C₁₈H₁₆FNO₂S₂ in P-1 by ML-r2SCAN shifted to the HSE06 gap with spin–orbit coupling -> refractive index at 589 nm 1.9
C₆H₆N₂O₃ in P-1 by ML-r2SCAN+rVV10 shifted to the HSE06 gap -> refractive index at 589 nm 1.8
CsNbF6 in R-3m by ML-r2SCAN shifted to the HSE06 gap -> refractive index at 589 nm 1.5
Ba24Mn7GaO40 in I-4m2 by ML-r2SCAN+U shifted to the HSE06 gap -> refractive index at 589 nm 2.1
O₅Pb₂Pr₂ in P-4m2 by an ML model of an independent-particle absorption spectrum (r2SCAN, shifted to HSE06's gap) -> refractive index at 589 nm 2.3
AuBr₂K₃ in I4/mmm by ML-r2SCAN+rVV10 shifted to the HSE06 gap -> refractive index at 589 nm 1.9
BaK₂O₇Pa₂ in I4/mmm by ML-r2SCAN shifted to the HSE06 gap -> refractive index at 589 nm 1.9
Ag₄Br₂₄Ce₄FrRb₃ in P-1 by ML-r2SCAN+rVV10 shifted to the HSE06 gap -> refractive index at 589 nm 2.3
K2CrBr3F in Immm by ML-r2SCAN+U shifted to the HSE06 gap -> refractive index at 589 nm 1.8
GaInSe₃ in P-1 by ML-r2SCAN shifted to the HSE06 gap with spin–orbit coupling -> refractive index at 589 nm 3.0
Cu₂LiO₂ in Pnma by ML-r2SCAN shifted to the HSE06 gap -> refractive index at 589 nm 2.6
K3CaMg3F11 in P1 by ML-r2SCAN shifted to the HSE06 gap -> refractive index at 589 nm 1.4
BaCa₃H₂₈V₄ in Cccm by ML-r2SCAN shifted to the HSE06 gap -> refractive index at 589 nm 2.2
LiNbO₆Te in P2₁/c by ML-r2SCAN shifted to the HSE06 gap -> refractive index at 589 nm 2.1
AgK₂P in Cmcm by ML-r2SCAN+rVV10 shifted to the HSE06 gap -> refractive index at 589 nm 3.1
F₃O₃PRbSb in Pbca by ML-r2SCAN shifted to the HSE06 gap -> refractive index at 589 nm 1.6
Fr2NbPbN2F19 in R-3m by ML-r2SCAN shifted to the HSE06 gap -> refractive index at 589 nm 1.5
C7H20FO2PGe2 in P-1 by ML-r2SCAN+rVV10 shifted to the HSE06 gap -> refractive index at 589 nm 1.6
F₂Ge₁₃H₂₀O₅ in P1 by ML-r2SCAN+rVV10 shifted to the HSE06 gap -> refractive index at 589 nm 2.0
BiO₈RbS₂ in R-3 by ML-r2SCAN shifted to the HSE06 gap with spin–orbit coupling -> refractive index at 589 nm 1.8
O₄TiW in P2/m by ML-r2SCAN+U shifted to the HSE06 gap -> refractive index at 589 nm 2.4
BaHf₂In₂O₈ in P2₁/c by ML-r2SCAN shifted to the HSE06 gap -> refractive index at 589 nm 2.0
S₂Sb₂Se in R3m by ML-r2SCAN+rVV10 shifted to the HSE06 gap -> refractive index at 589 nm 5.6
Bi₂CsMg₂Rb in Imm2 by ML-r2SCAN shifted to the HSE06 gap with spin–orbit coupling -> refractive index at 589 nm 3.5